Estimated by a model fitted to DFT

## lithiophosphate-type Li3PO4(010) covered by Au(111)
ML-r2SCAN+rVV10 results
remark: this method failed a lab check: a work of adhesion's change between two substrates
work of separation: 0.55 J/m²

## tetragonal LaCuOSe(100) on top of monoclinic BaBiO3(111)
ML-r2SCAN+rVV10 results
work of separation: 1.31 J/m²

## Pnma FeB(001) on P63/mmc Ti(10-10)
ML-r2SCAN+rVV10 results
work of separation: 4.5 J/m²

## Pm-3m TiRu(100) on P3121 IrGe4(10-11)
ML-r2SCAN+rVV10 results
work of separation: 4.15 J/m²